Estimates for ideal, clean interfaces

{"compound": "cubic Fe3O4(100)/hexagonal NbGe2(0001)", "method": "surrogate r2SCAN+rVV10", "work of separation [J/m²]": 2.04}
{"compound": "cubic Au(110)/cubic AgI(110)", "method": "surrogate r2SCAN+rVV10", "remark": "this method failed a lab check: work of separation", "work of separation [J/m²]": 0.94}
{"compound": "orthorhombic Y4C5(010)/tetragonal CaCrO4(100)", "method": "surrogate r2SCAN+rVV10", "remark": "this method failed a lab check: work of separation", "work of separation [J/m²]": 2.92}
{"compound": "Ama2 Sr2GeSe4(010) on P42/nmc ZrO2(001)", "method": "surrogate r2SCAN+rVV10", "work of separation [J/m²]": 0.64}
{"compound": "cubic Co2MnAl(111)/hexagonal Ti2GaC(0001)", "method": "surrogate r2SCAN+rVV10", "work of separation [J/m²]": 4.85}
{"compound": "tetragonal Pa(110)/W(111) (Pm-3n)", "method": "surrogate r2SCAN+rVV10", "work of separation [J/m²]": 4.88}
{"compound": "cubic YbIn(111)/cubic LaRh2(111)", "method": "surrogate r2SCAN+rVV10", "work of separation [J/m²]": 2.63}
{"compound": "rhombohedral BiI3(0001)/trigonal HfS2(0001)", "method": "surrogate r2SCAN+rVV10", "work of separation [J/m²]": 0.2}
{"compound": "cubic ScAl3(100)/tetragonal Hf3Te2(001)", "method": "surrogate r2SCAN+rVV10", "work of separation [J/m²]": 0.72}
{"compound": "monoclinic Pt6Si5(001)/monoclinic Ni3Sn4(20-1)", "method": "surrogate r2SCAN+rVV10", "work of separation [J/m²]": 2.55}
{"compound": "hexagonal SrPd5(11-21)/orthorhombic P(010)", "method": "surrogate r2SCAN+rVV10", "remark": "this method failed a lab check: work of separation", "work of separation [J/m²]": 2.05}
{"compound": "cubic ZnTe(100)/tetragonal BaCu2O2(001)", "method": "surrogate r2SCAN+rVV10", "work of separation [J/m²]": 1.05}
{"compound": "Pm-3m LiTl(111) on P3221 SiO2(10-10)", "method": "surrogate r2SCAN+rVV10", "remark": "this method failed a lab check: work of separation", "work of separation [J/m²]": 2.46}
{"compound": "hexagonal HfB2(10-11)/hexagonal MoP(0001)", "method": "surrogate r2SCAN+rVV10", "work of separation [J/m²]": 4.78}
{"compound": "Im-3m Ta(111) on Fm-3m Rb2TeCl6(111)", "method": "surrogate r2SCAN+rVV10", "remark": "this method failed a lab check: work of separation", "work of separation [J/m²]": 1.76}
{"compound": "orthorhombic CoB(110)/hexagonal Zn(0001)", "method": "surrogate r2SCAN+rVV10", "work of separation [J/m²]": 2.91}